Rough figures, taken from calculations and perturbed at random.

Turning to Mg on the Ga site paired with Ca on the Ga site in monoclinic gallium sesquioxide, the approximate HSE06 hybrid DFT complex binding energy (energy cost of separating the pair) for neutral defects amounts to about 0.47 eV.
For Si on Ga's site next to Zn on Ga's site in InGaZnO4 (P2/m, an ordered alloy), the approximate HSE06 hybrid DFT complex binding energy (energy cost of separating the pair) for neutral defects is 2.92 eV.
Q: What is the approximate HSE06 hybrid DFT complex binding energy (energy cost of separating the pair) for neutral defects for O on S's site next to Re on W's site in 2H-WS2 (P63/mmc) (remark: the donor level of Re_W is probably too deep)? A: 0.49 eV.
For the complex binding energy (energy cost of separating the pair) for neutral defects of Be on the Ga site paired with B on the Ga site in ZB gallium monoarsenide, approximate HSE06 hybrid DFT yields about -0.06 eV.
For a F interstitial paired with vanadium on the Si site in 4H-carborundum (P6$_3$mc), the complex binding energy (energy cost of separating the pair) for neutral defects at the approximate HSE06 hybrid DFT level of theory is about 2.4 eV.
The entry for a substitutional Si dopant paired with a substitutional Sb dopant in germanium-I records the approximate HSE06 hybrid DFT complex binding energy (energy cost of separating the pair) for neutral defects as about 0.09 eV.
In approximate HSE06 hybrid DFT, the complex binding energy (energy cost of separating the pair) for neutral defects associated with an O interstitial paired with As on the Si site in zinc-blende Si$_{0.5}$Ge$_{0.5}$ (chemically ordered alloy) (remark: As_Si–O_i(+1) can rearrange into a lower defect) is about 0.53 eV.
Modelling Ca on Al's site next to Li on Al's site in wurtzite AlN (P63mc) with approximate HSE06 hybrid DFT, one finds that the complex binding energy (energy cost of separating the pair) for neutral defects is about 0.89 eV.
Modelling a H interstitial paired with a substitutional P dopant in elemental silicon-I with approximate HSE06 hybrid DFT, one finds that the complex binding energy (energy cost of separating the pair) for neutral defects is about 1.72 eV.
The complex binding energy (energy cost of separating the pair) for neutral defects for a silicon–carbon divacancy in 4H-carborundum (P6$_3$mc) (remark: v_Si can rearrange into a lower defect), according to approximate HSE06 hybrid DFT, is about 4.25 eV.
The value we adopt for the approximate HSE06 hybrid DFT complex binding energy (energy cost of separating the pair) for neutral defects of Si on the La site paired with Ge on the La site in A-type lanthanum sesquioxide is about 2.0 eV.
